Surrogate-model predictions

| Formula | Space group | System | Method | Remark | Result |
|---|---|---|---|---|---|
| zinc blende silicon carbide | - | defect pair of substitutional Be on the Si site and substitutional Sn on the Si site | ML-HSE | shallow levels aren't counted | (0/-) acceptor level above the valence band 0.48 eV |
| o-hafnium oxide | Pca21 | defect pair of substitutional N on the O site and substitutional Sn on the Hf site | ML-HSE | shallow levels aren't counted | (3+/2+) triple donor level above the valence band 1.73 eV |